formula	symmetry	case	functional	IP [eV]
monoclinic Al2Ge3N4	P21	(001)-oriented surface	ML-r2SCAN+rVV10	5.08
monoclinic Ga4ZrO8	C2/m	(101)-oriented surface	ML-GGA-PBEsol	7.29
monoclinic Bi2WO7	Cc	(010)-oriented surface	ML-r2SCAN+rVV10	6.80
RbK2Ag3As2	R-3m	(0001) surface	ML-r2SCAN+rVV10	2.49
cubic Ra2RuH6	Fm-3m	(111)-oriented surface	ML-r2SCAN+rVV10	2.65
orthorhombic KAlS2	Fdd2	(130)-oriented surface	ML-r²SCAN	4.91
trigonal HgPt2S3	P-3m1	(10-12)-oriented surface	ML-r2SCAN+rVV10	5.51
Al3VO7	P-1	(-241) surface	ML-r²SCAN	7.47
trigonal Mg5V4O15	P-3m1	(0001)-oriented surface	ML-r²SCAN	8.55
tetragonal KRb5Ga6Se12	P4/nbm	(111)-oriented surface	ML-r2SCAN+rVV10	4.70
orthorhombic TaAsO4	Pnna	(010)-oriented surface	ML-r²SCAN	6.61
Zr3N4	Pnma	(101) surface	ML-r2SCAN+rVV10	5.08
monoclinic Cs2GaGe2Se4	P21/c	(010)-oriented surface	ML-r²SCAN	4.00
orthorhombic Ba2LuFe3O8	Amm2	(100)-oriented surface	ML-r²SCAN	3.66
orthorhombic Zn2TiO4	Imma	(101)-oriented surface	ML-r²SCAN	5.01
triclinic Zn2Zr5O12	P-1	(111)-oriented surface	ML-r2SCAN+rVV10	6.85
orthorhombic In3O4N	Cmcm	(110)-oriented surface	ML-r²SCAN	5.74
trigonal BiInTeO6	P312	(0001)-oriented surface	ML-r2SCAN+rVV10	5.70
SiCCl3F3	P21/c	(10-1) surface	ML-r²SCAN	8.11
tetragonal SrGa2Si4O12	P4/nbm	(110)-oriented surface	ML-r²SCAN	6.59
CsBi3Te7	P3121	(0001) surface	ML-r2SCAN+rVV10	3.72
Mg2PN3	Cmc21	(010) surface	ML-r²SCAN	4.80
SeRu(SO4)2	C2/m	(112) surface	ML-r²SCAN	6.46
MgAlVO4	Imma	(110) surface	ML-r²SCAN	3.77